{"compound": "IrNi5Y4", "space_group": "C2/m, #12", "method": "ML-DFT (r2SCAN)", "reflectance dip wavelength [nm]": 489}
{"compound": "Ba4Sb2O", "space_group": "I4mm", "method": "ML-r2SCAN+rVV10 and r2SCAN", "electron-polaron binding energy Eb [meV]": 22}
{"compound": "Ti4NLi3", "space_group": "P4/mmm, #123", "method": "ML-DFT (r2SCAN)", "cell volume per atom [Å3/atom]": 14.1}
{"compound": "Zn2Pd6Sr", "space_group": "P4/mmm, #123", "method": "ML-DFT (r2SCAN)", "R(450 nm) [%]": 53.1}